Machine-learning estimates, not calculations

{"compound": "4H-silicon carbide", "system": "Cl–S complex (Cl_C–S_Si)", "method": "ML-HSE", "remark": "shallow levels aren't counted", "ε(1+/0) − Ev [eV]": 2.57}
{"compound": "HfO2", "space_group": "Pca21", "system": "Mo on Hf's site next to interstitial O", "method": "ML-predicted HSE", "complex binding energy (Mo_Hf^{6-} + O_i^{2-} -> (Mo_Hf-O_i)^{8-}, positive if bound) [eV]": -0.22}
{"compound": "gallium arsenide", "system": "Ge–Te complex (Ge_Ga–Te_As)", "method": "ML-HSE", "complex binding energy (Ge_Ga^{1+} + Te_As^{1+} + 2 e⁻ -> (Ge_Ga-Te_As)^{0}, positive if bound) [eV]": -0.1}
{"compound": "gallium oxide", "space_group": "C2/m", "system": "vacancy-mediated As diffusion on the O sublattice, β-phase, charge state +1", "method": "ML-r²SCAN", "migration barrier [eV]": 2.44}